orthorhombic strontium scandate [#63] by ML-r2SCAN meta-GGA (remark: without LO-TO splitting) => maximum zone-center phonon frequency (no LO-TO splitting) 655 cm^-1
GeSbO3(AsO4) [P21] by ML-r2SCAN+rVV10 => m_h* 9 m0
LaPt2(100) (Fd-3m)/PrN(100) (Fm-3m) stack by ML-r2SCAN+rVV10 (remark: this method failed a lab check) => work of separation per unit area 1.8 J m-2
SrLaReN4 [P21/m], (012) surface, from the bulk band edges by ML-r2SCAN meta-GGA => ionization potential 4.3 eV
triclinic Ge10H11ClN3O4P [#2] by ML-r2SCAN+rVV10 => effective mass of electrons 2.0 m0
cubic Cd6Co2Br3 [#225] by ML-PBEsol + spin-orbit coupling => room-temperature resistivity 96 uOhm cm
rhombohedral WSbPdIrO6 [#146] by ML-r2SCAN+U => modulus of rigidity 49 GPa
InP/AlAs0.8125Sb0.1875 interface on In0.375Ga0.625As(001) by ML-HSE06 + spin-orbit coupling (remark: this method failed a lab check) => CBM of AlAs0.8125Sb0.1875 relative to InP 0.4 eV
Sc2IrRh3Sn4 [P-4m2] by ML-r2SCAN meta-GGA => Drude plasma energy ħΩ_p 3.7 eV
triclinic Ba5BiRu2O12 [#1], paired Ru-on-Ba and Ba-on-Ru antisites, charge: 0 by ML-r2SCAN meta-GGA => swap energy ΔE_swap for two nearby atoms 4.0 eV
rhombohedral antimony [#166], dilute-limit Mo incorporation by ML-r2SCAN+rVV10 => solution energy relative to the elemental solute 2.3 eV
Sr6GdGa(BO3)6 [R-3] by ML-r2SCANh (remark: without LO-TO splitting) => maximum zone-center phonon frequency (no LO-TO splitting) 1358 cm^-1
monoclinic NaAlSe2 [#9] by ML-GW (G₀W₀@r2SCAN) => predicted electronic band gap 4.5 eV
amorphous Hf0.6Al0.4O1.8/InP by ML-r2SCAN with hybrid band edges (remark: a learned potential made the glass; this method failed a lab check) => conduction band offset (Hf0.6Al0.4O1.8 minus InP) 2.9 eV
monoclinic Ca2RuN2 [#12] by ML-r2SCAN meta-GGA => predicted electronic band gap 0.0 eV
Na3Ag3Sb2 [R-3m] by ML-r2SCAN+rVV10 => effective mass of electrons 0.22 m0